1. orthorhombic SrAl$_{2}$GeO$_{3}$N$_{2}$ (P2$_{1}$2$_{1}$2$_{1}$): ML-r2SCAN meta-GGA mean κ$_{lat}$ at 300 K with no phonon–isotope scattering (r2SCAN phonon BTE) 2.51 W/m-K
2. tetragonal Ba$_{3}$HfO$_{5}$ (P4/ncc): ML-r2SCAN meta-GGA mean κ$_{lat}$ at 300 K with no phonon–isotope scattering (r2SCAN phonon BTE) 1.24 W/m-K